Values estimated by a neural network for known or invented materials (not calculations):

According to ML-HSE, Ac<sub>6</sub>SnGe<sub>2</sub>Te<sub>3</sub> (C2/m) has a predicted energy gap of 0.00 eV.

According to ML-HSE, ordered Tl$_{2}$Te$_{0.5}$Se$_{0.5}$S$_{2}$ (Cc) has a predicted energy gap of 1.46 eV.

According to ML-HSE, SrGeF<sub>6</sub> (F-43m) has a predicted energy gap of 8.80 eV.

At the ML-HSE level, EuFe2Bi2 (P1) shows a predicted energy gap of 0.00 eV.